{"compound": "(114) ZnCa3O4 surface", "space_group": "No. 88", "method": "ML-r2SCAN meta-GGA", "γ_surf [J/m²]": 0.9}
{"compound": "In5As4S", "space_group": "Immm", "system": "(105) surface", "method": "ML-r2SCAN meta-GGA", "γ_surf [J/m²]": 0.4}
{"compound": "(310) FeSc3 surface", "space_group": "No. 225", "method": "ML-r2SCAN meta-GGA", "γ_surf [J/m²]": 1.2}
{"compound": "(10-17) Pt5Sc4Sr surface", "space_group": "No. 166", "method": "ML-r2SCAN+rVV10", "γ_surf [J/m²]": 1.3}
{"compound": "(001) Al3Ga5 surface", "space_group": "No. 12", "method": "ML-DFT (PBEsol)", "γ_surf [J/m²]": 0.6}
{"compound": "(101) W3BaO10 surface", "space_group": "No. 14", "method": "ML-r2SCAN meta-GGA", "γ_surf [J/m²]": 0.5}
{"compound": "(010) FeHf3O surface", "space_group": "No. 63", "method": "ML-r2SCAN meta-GGA", "γ_surf [J/m²]": 1.7}
{"compound": "(221) GaTi2Mo surface", "space_group": "No. 225", "method": "ML-r2SCAN+rVV10", "γ_surf [J/m²]": 2.6}
{"compound": "(0001) MoSn4Hf surface", "space_group": "No. 164", "method": "ML-r2SCAN meta-GGA", "γ_surf [J/m²]": 0.4}
{"compound": "(100) ZrTe2O6 surface", "space_group": "No. 14", "method": "ML-r2SCAN meta-GGA", "γ_surf [J/m²]": 0.5}
{"compound": "CsRb(SH)(SeH)", "space_group": "Pm", "system": "(111) surface", "method": "ML-r2SCAN+rVV10", "γ_surf [J/m²]": 0.2}
{"compound": "(11-20) NaSeH surface", "space_group": "No. 160", "method": "ML-r2SCAN meta-GGA", "γ_surf [J/m²]": 0.2}